Rough figures, taken from calculations and perturbed at random.

With approximate r²SCAN, the free energy of segregation to grain boundaries for F in the Ag matrix (T = 850 K) is about -0.89 eV.
Approximate r²SCAN predicts the free energy of segregation to grain boundaries for Br in the Al matrix (T = 550 K) to be -1.8 eV.
The approximate r²SCAN free energy of segregation to grain boundaries for I in Ta at 650 K is about -1.33 eV.
The approximate r²SCAN functional places the free energy of segregation to grain boundaries for Hf in the Al matrix (T = 650 K) at about -0.31 eV.
At the approximate r²SCAN level, the free energy of segregation to grain boundaries for Be in the Ir matrix (T = 900 K) is -0.76 eV.
The approximate r²SCAN number for the free energy of segregation to grain boundaries of Au in the Ru matrix (T = 900 K) is about -0.77 eV.
The approximate r²SCAN value of the free energy of segregation to grain boundaries for Mg in the Au matrix (T = 900 K) is -0.20 eV.
Within the approximate r²SCAN approximation, the free energy of segregation to grain boundaries for Cu in the Ag matrix (T = 700 K) takes the value about -0.48 eV.
The approximate r²SCAN functional places the free energy of segregation to grain boundaries for Sr in the W matrix (T = 850 K) at -2.83 eV.
